Estimates, from a fitted model

For each compound: ML-estimated band gap [electron-volts]; ML-estimated thermal conductivity κ [W/(m K)]; ML-estimated bulk modulus B [gigapascals]; ML-estimated θ_D [K]
Cmcm Sn2SbO2I3 is 1.74 0.84 23 150
Ga4Ba3O9 is 4.54 3.03 79 320
PtCrSr2O6 is 1.10 2.69 150 380
Cd0.06Mg0.94Ga2S4 is 3.55 2.60 53 320
P-3 Ag14As2N6O3 is 0.92 1.04 90 200
OsNi2S6 is 0.31 6.4 90 340
TlH4NF4 is 5.09 0.64 16 180
Pnma ZrPbTe3 is 0.31 0.81 29 160
GaAs0.13P0.87 is 2.12 26.7 80 430
SbOsAs0.03In0.97 is 0.14 6.6 130 260
Zn3W0.8Ba0.2N4 is 2.50 5.9 140 420
MnEu2Ge2Te6O is 0.96 0.82 32 160
Y2SO6 is 6.92 4.31 130 460
CdNi2O2Br2 is 2.70 2.66 48 220
Hf7Sr2O16 is 5.68 2.66 180 460
SrAgScSe3 is 1.77 1.06 54 230
I-4 Cu2ZnSnTe1.1Se2.9 is 0.93 2.56 58 240
CsPbBr1.39Cl1.61 is 2.63 0.363 18 130
KGd(WSe4)2 is 1.40 1.15 27 150
AlGe2O5Sb is 2.67 4.53 55 360
AlNaS4Zr is 2.70 1.55 35 280
InAl0.04Ga1.96N3 is 2.29 23.0 170 520
Ba2.7Zn0.3Ho2P4S16 is 3.26 0.91 34 250
RuBi6O12 is 1.08 1.13 74 230
MgAsH3O4 is 5.52 2.16 38 420
H2OsO3 is 1.06 6.5 100 400
Zn2GeS4 is 3.12 3.53 53 320
Cd6S5BrN is 2.02 1.65 55 200
Sr3Nb1.8Ta0.2O9 is 3.99 1.46 110 410
BaNb0.98Ta0.02O2N is 1.87 3.04 140 420
WLi2Br6 is 1.61 1.33 17 160
ErBa3HCl2O4 is 5.14 1.29 56 240